Surrogate-model predictions

We ran ML-predicted HSE06 on the nearest-neighbour pair of P occupying one O site and one Ag atom in place of a host Si atom in α-quartz SiO2 and found that its pair binding energy at total charge +2 is 7.39 eV.
When a nearest-neighbor pair of a nitrogen interstitial and selenium on the germanium site in diamond-cubic Ge is calculated with ML-estimated HSE06, the neutral binding energy is 1.46 eV.
We ran surrogate HSE06 on Nb at a site normally held by Be adjacent to the B-on-Be substitution in wurtzite BeO and found that its association energy for B_Be(+1) + Nb_Be(+1) → B_Be–Nb_Be(+2) is -0.31 eV.
When a single Mn atom replacing Hf and the Ta-on-Hf substitution on neighbouring sites in HfZrO4 (Pc) (an ordered alloy) is calculated with ML-estimated HSE06, the binding energy for Mn_Hf(-3) + Ta_Hf(-3) → Mn_Hf–Ta_Hf(-6) is -0.85 eV.
When Ca on Ga's site next to a vacancy of Ga in crystalline InGaZnO4, with Ga and Zn ordered in rows is calculated with ML-predicted HSE06, the pair binding energy at total charge -3 is -0.18 eV.
When La on Ga's site next to interstitial Li in zinc-blende GaAs is calculated with ML-HSE06, the binding energy (positive if they attract) (Fermi level at mid-gap) is 0.16 eV.
We ran estimated HSE06 on the Zr-on-La substitution next to Lu at a site normally held by La in hexagonal La2O3 and found that its reaction energy gain for Lu_La(0) + Zr_La(-1) → Lu_La–Zr_La(-1) is 0.19 eV.
When a complex of the Ga vacancy and an O interstitial in zinc-blende GaP (F-43m) is calculated with surrogate HSE06, the binding energy of the -3 complex is 0.4 eV.
When a complex of Be on the C site and an extra, interstitial Fe atom in 4H-SiC is calculated with ML-predicted HSE06, the binding energy (positive if they attract) (Be_C(-1) + Fe_i(+1) → Be_C–Fe_i(0)) is 2.37 eV.
When the La_Zr substitutional defect paired with the Ta_Si substitutional defect at nearest-neighbour distance in zircon, ZrSiO4 is calculated with surrogate HSE06, the neutral complex dissociation energy is 5.33 eV.
We ran estimated HSE06 on an extra, interstitial O atom beside a Mg_Hf substitution in monoclinic HfO2 and found that its binding energy for Mg_Hf(-2) + O_i(-2) → Mg_Hf–O_i(-4) is -0.52 eV.
We ran surrogate HSE06 on the nearest-neighbour pair of a single Ti atom replacing In and substitutional Sc on the In site in bixbyite In2O3 and found that its binding energy (positive if they attract) (between neutral defects) is 0.07 eV.